Q: What does ML-r²SCAN give for Cs2Al2Ni2Cl2O15 (P4/n)?
A: The shear modulus of elasticity is 25.6 GPa.

Q: What does ML-r²SCAN give for Hf$_7$O$_{16}$Si (P$\bar{4}$m2, tetragonal)?
A: The ε(0) is 27.0.

Q: What does ML-GGA-PBEsol give for Ir$_2$Mo$_4$N$_3$ (P6$_3$/mmc, hexagonal)?
A: The shear modulus of elasticity is 193 GPa.

Task: estimate the ML-r²SCAN result for CMg$_3$Nb$_5$ (P6$_3$/mcm, hexagonal).
Answer: electron-phonon resistivity at 300 K 74 μΩ-cm

Task: estimate the ML-r2SCAN+U and HSE06 result for LaV2O4 (P21/c).
Answer: ε(0) 21.4

Q: What does ML-r2SCAN on a learned potential's paths give for vacancy-mediated Zr self-diffusion in O$_8$PdZr$_3$ (I$\bar{4}$2m, tetragonal) (ion charge: 4, path: the easiest)?
A: The migration barrier E$_m$ is 2.43 eV.

Q: What does ML-r2SCAN with HSE06's shift give for Ge$_{16}$Zn$_{17}$S$_{67}$ glass (remark: a learned potential made the glass; this method failed a lab check)?
A: The predicted Tauc-plot optical bandgap is 2.46 eV.

Task: estimate the ML-r²SCAN result for K$_4$O$_4$Sn (P$\bar{1}$, triclinic).
Answer: bulk elastic modulus 36.3 GPa

Task: estimate the ML-r²SCAN result for V$_{C}^{×}$ in C$_3$Ga$_4$ (R$\bar{3}$m, rhombohedral) (C-rich).
Answer: defect formation enthalpy ΔH$_f$ 0.87 eV

Q: What does ML-r2SCAN+rVV10 give for BrDyI$_3$In (P$\bar{1}$, triclinic)?
A: The m$_h$ is 1.08 m₀.

Q: What does ML-r²SCAN give for CuGa$_2$Ir(100) (Cmme, orthorhombic)?
A: The WF is 4.58 eV.

Q: What does ML-r2SCAN+rVV10 give for BiTbTe$_3$ (R3m, rhombohedral)?
A: The bulk elastic modulus is 30.6 GPa.

Q: What does ML-r2SCAN+rVV10 with HSE06 band edges give for Cu(001) on ZnAl2O4(001) (spinel structure)?
A: The Schottky barrier height for electrons is 2.42 eV.

Q: What does ML-HSE give for CuO$_5$Sr$_4$ (I4/mmm, tetragonal)?
A: The electronic contribution to the dielectric constant is 3.82.

Task: estimate the ML-r²SCAN result for V$_{N}^{×}$ in AsMg$_3$N (Pm$\bar{3}$m, cubic) (N-rich).
Answer: defect formation enthalpy ΔH$_f$ 4.27 eV

Q: What does ML-r²SCAN give for BaPdZn3 (Cmcm)?
A: The ħω_p is 3.94 eV.